Task: estimate the ML-r2SCAN meta-GGA result for Pd7Si5 (C2/m).
Answer: plasma frequency 3.7 eV

Task: estimate the ML-r2SCAN+rVV10 result for Mg5Fe3 (Fdd2).
Answer: plasma frequency 3.6 eV

Task: estimate the ML-r2SCAN+rVV10 result for In2AgSe4 (P-3m1).
Answer: plasma frequency 1.9 eV

Q: What does ML-r2SCAN meta-GGA give for Th3ZrSc2Si8Ni8 (Amm2)?
A: The plasma frequency is 2.7 eV.

Q: What does ML-r2SCAN meta-GGA give for Sc3Cr2In3 (P-62m)?
A: The plasma frequency is 3.2 eV.

Task: estimate the ML-r2SCAN meta-GGA result for Pd2Ni5Fe2 (C2/m).
Answer: plasma frequency 5.4 eV

Task: estimate the ML-r2SCAN meta-GGA result for AuCo2Fe2VTi3 (Pmn21).
Answer: plasma frequency 2.5 eV

Task: estimate the ML-r2SCAN meta-GGA result for Pt9HfSc2 (P4/mmm).
Answer: plasma frequency 4.1 eV

Q: What does ML-r2SCAN meta-GGA give for Al3AuBa2 (Fmmm)?
A: The plasma frequency is 3.2 eV.

Q: What does ML-r2SCAN meta-GGA give for Co2La6N (P21/c)?
A: The plasma frequency is 1.7 eV.

Q: What does ML-r2SCAN meta-GGA give for SnPt2Y (Cmcm)?
A: The plasma frequency is 4.2 eV.

Q: What does ML-r2SCAN meta-GGA give for Ba2Zr6Ga7Ge10 (Cmc21)?
A: The plasma frequency is 2.4 eV.

Task: estimate the ML-r2SCAN meta-GGA result for Sn4RuIr (P21/c).
Answer: plasma frequency 3.2 eV

Q: What does ML-r2SCAN meta-GGA give for IrSrBaLiO6 (P4/nmm)?
A: The plasma frequency is 1.4 eV.

Task: estimate the ML-r2SCAN meta-GGA result for La3Al2Ge4 (C2/m).
Answer: plasma frequency 3.2 eV

Task: estimate the ML-r2SCAN meta-GGA result for Zr2Mn3Ga (P63/mmc).
Answer: plasma frequency 1.8 eV

Q: What does ML-r2SCAN meta-GGA give for Pb3Mg5 (I4/mcm)?
A: The plasma frequency is 4.0 eV.

Task: estimate the ML-r2SCAN meta-GGA result for MoNb4Si3 (I4/mcm).
Answer: plasma frequency 3.0 eV

Q: What does ML-r2SCAN meta-GGA give for Ga3La4Si (Pmm2)?
A: The plasma frequency is 2.1 eV.

Q: What does ML-r2SCAN meta-GGA give for Cu4AuZn3Y2 (P-4m2)?
A: The plasma frequency is 5.4 eV.

Q: What does ML-r2SCAN, from the Fermi surface give for PtPd4 (Immm)?
A: The ⟨ħω_p⟩ is 6.3 eV.

Task: estimate the ML-r2SCAN meta-GGA result for Tm6Ta3Nb6Si4Ir8 (Cm).
Answer: plasma frequency 2.2 eV

Task: estimate the ML-r2SCAN meta-GGA result for Ni3AgO4 (Pm-3m).
Answer: plasma frequency 3.3 eV

Q: What does ML-r2SCAN meta-GGA give for MgPd4SiNi2 (P4/mmm)?
A: The plasma frequency is 3.7 eV.